Machine-learning estimates, not calculations

1. Fm-3m Cu(100) on F-43m GaP(111)A: ML-estimated r²SCAN+rVV10 (remark: this method failed a lab check: work of separation) separation work 1.9 J/m²
2. YAlO3(001) on a Rb2TeCl6(110) substrate: ML-estimated r²SCAN+rVV10 separation work 0.4 J/m²
3. YPtSb(110) on a Ca3SiO(001) substrate: ML-estimated r²SCAN+rVV10 separation work 1.5 J/m²
4. ZrTe(10-10) on a LaScO3(001) substrate: ML-estimated r²SCAN+rVV10 (remark: this method failed a lab check: work of separation) separation work 0.5 J/m²
5. I4/mcm Co2B(211) on Pnma Ni2Si(100): ML-estimated r²SCAN+rVV10 separation work 4.5 J/m²
6. ZrTe5(010) on an Y2BiO2(101) substrate: ML-estimated r²SCAN+rVV10 separation work 0.8 J/m²
7. YSi(010) on a BaMg2Bi2(0001) substrate: ML-estimated r²SCAN+rVV10 (remark: this method failed a lab check: work of separation) separation work 1.4 J/m²
8. Y(0001)/molybdenum disilicide-structured MoSi2(001) stack: ML-estimated r²SCAN+rVV10 (remark: this method has passed no lab check, and failed one on pairs that react) ideal work of separation (W_sep) 3.8 J/m²
9. Im-3m K(100) on P63/mmc Ta2GaC(0001): ML-estimated r²SCAN+rVV10 separation work 1 J/m²
10. BaTe3(101) on a RuAl2(001) substrate: ML-estimated r²SCAN+rVV10 separation work 1.3 J/m²
11. TmAu(111) on a Na(110) substrate: ML-estimated r²SCAN+rVV10 separation work 1.2 J/m²
12. Fm-3m Pt(100) on Pm-3m NbRh3(110): ML-estimated r²SCAN+rVV10 separation work 5.6 J/m²
13. HfC(100) on a SnF4(001) substrate: ML-estimated r²SCAN+rVV10 (remark: this method failed a lab check: work of separation) separation work 1.3 J/m²
14. ZrH2(101) on a Ti2GaN(0001) substrate: ML-estimated r²SCAN+rVV10 separation work 3.3 J/m²
15. B6O(01-12) on a LaBO3(101) substrate: ML-estimated r²SCAN+rVV10 separation work 1.5 J/m²
16. Co2MnAl(110) on a HoS(100) substrate: ML-estimated r²SCAN+rVV10 separation work 2.1 J/m²